Estimates for ideal, clean interfaces

a film of CuS₂(100) on SnTe(100) was studied in ML-estimated r2SCAN+rVV10 (remark: this method failed a lab check: work of separation), where its work of separation equals 0.43 J/m².
a film of Re(0001) on Ba₂ZnAs₂(010) was studied in ML-estimated r2SCAN+rVV10 (remark: this method failed a lab check: work of separation), where its work of separation equals 1.38 J/m².
Within ML-estimated r2SCAN+rVV10, a film of Ti₅Al₂C₃(0001) on Ta(111) is found to have a work of separation of 3.92 J/m².
Within ML-estimated r2SCAN+rVV10, Pm-3m TbMg(110) on P4mm BaTiO3(100) (remark: this method failed a lab check: work of separation) is found to have a work of separation of 2.51 J/m².
Ca(111) on SiO2(001) (α-cristobalite structure) was studied in ML-estimated r2SCAN+rVV10 (remark: this method failed a lab check: a work of adhesion's change between two substrates), where its work of separation equals 2.82 J/m².
a film of Al(111) on HoS(100) was studied in ML-estimated r2SCAN+rVV10, where its work of separation equals 1.23 J/m².
a film of Cu(110) on PdTe(101̄0) was studied in ML-estimated r2SCAN+rVV10, where its work of separation equals 1.83 J/m².
Within ML-estimated r2SCAN+rVV10, a film of Cu(110) on ScPd₃(110) is found to have a work of separation of 3.41 J/m².
Within ML-estimated r2SCAN+rVV10, a film of Ra(110) on AuSn(0001) is found to have a work of separation of 2.12 J/m².
a film of WC(101̄1) on ZrPtGe(100) was studied in ML-estimated r2SCAN+rVV10, where its work of separation equals 4.64 J/m².
Ce(111) on Zr-ended ZrB2(0001) (aluminium diboride structure) was studied in ML-estimated r2SCAN+rVV10 (remark: this method has passed no lab check, and failed one on pairs that react), where its work of separation equals 2.96 J/m².
a film of Pd₄Se(110) on Cu₂SiSe₃(010) was studied in ML-estimated r2SCAN+rVV10 (remark: this method failed a lab check: work of separation), where its work of separation equals 1.99 J/m².
a film of Ni₃Ge(100) on Mo₂N(001) was studied in ML-estimated r2SCAN+rVV10, where its work of separation equals 4.04 J/m².
Within ML-estimated r2SCAN+rVV10, a film of NaI(110) on BaSe(100) is found to have a work of separation of 0.33 J/m².
Within ML-estimated r2SCAN+rVV10, a film of hexagonal Co(0001) on ThGe(100) is found to have a work of separation of 3.14 J/m².
a film of AuZn(111) on ZnAl₂O₄(111) was studied in ML-estimated r2SCAN+rVV10 (remark: this method failed a lab check: work of separation), where its work of separation equals 2.67 J/m².
a film of GdSb(100) on hexagonal MoTe₂(0001) was studied in ML-estimated r2SCAN+rVV10 (remark: this method failed a lab check: work of separation), where its work of separation equals 0.72 J/m².
Within ML-estimated r2SCAN+rVV10, P63/mmc AgAlO2(10-10) on P63/mmc InGaO3(11-20) is found to have a work of separation of 0.71 J/m².
Within ML-estimated r2SCAN+rVV10, Be(0001) on Pd-ended PdCoO2(0001) (delafossite structure) (remark: this method has passed no lab check, and failed one on pairs that react) is found to have a work of separation of 5.49 J/m².
Within ML-estimated r2SCAN+rVV10, Zr(0001) on ZrO2(001) (baddeleyite structure) (remark: this method failed a lab check: a work of adhesion's change between two substrates) is found to have a work of separation of 2.73 J/m².
a film of tetragonal BaTiO₃(110) on Ca₃WO₆(101̄) was studied in ML-estimated r2SCAN+rVV10, where its work of separation equals 2.3 J/m².
Within ML-estimated r2SCAN+rVV10, a film of LaCu₂(0001) on NdTe(100) is found to have a work of separation of 1.59 J/m².
a film of BaMoO₃(111) on Zn(0001) was studied in ML-estimated r2SCAN+rVV10, where its work of separation equals 1.96 J/m².
a film of CoPt(101) on RhSi(110) was studied in ML-estimated r2SCAN+rVV10, where its work of separation equals 3.47 J/m².
Within ML-estimated r2SCAN+rVV10, a film of Bi₂SiO₅(100) on rhombohedral LaAlO₃(011̄2) is found to have a work of separation of 2 J/m².
P63/mmc Zr(0001) on Pm-3m BaSnO3(100) was studied in ML-estimated r2SCAN+rVV10 (remark: this method failed a lab check: work of separation), where its work of separation equals 4.19 J/m².
Within ML-estimated r2SCAN+rVV10, a film of CuBSe₂(101) on FeAs₂(010) is found to have a work of separation of 0.78 J/m².
a film of WN(101̄2) on Ti₄O₅(001) was studied in ML-estimated r2SCAN+rVV10, where its work of separation equals 3.72 J/m².
Within ML-estimated r2SCAN+rVV10, Pm-3m Ti3AlN(100) on P4/nmm AgLaOS(102) (remark: this method failed a lab check: work of separation) is found to have a work of separation of 2.06 J/m².
Within ML-estimated r2SCAN+rVV10, Fe(110) deposited on LaScO₃(010) (remark: this method failed a lab check: a work of adhesion's change between two substrates) is found to have a work of separation of 1.68 J/m².
CoAl(110) deposited on Si-terminated La₂SiO₅(010) was studied in ML-estimated r2SCAN+rVV10 (remark: this method failed a lab check: a work of adhesion's change between two substrates), where its work of separation equals 0.9 J/m².
a film of Ir(111) on Hf(101̄1) was studied in ML-estimated r2SCAN+rVV10, where its work of separation equals 5.9 J/m².